| formula | symmetry | functional | remark | minimum lattice thermal conductivity [W/(m K)] |
|---|---|---|---|---|
| hafnium cobalt carbide (Hf₃CoC) | Cmcm | ML-r2SCAN meta-GGA | probably metallic, and in good metals electrons carry most of the heat | 0.87 |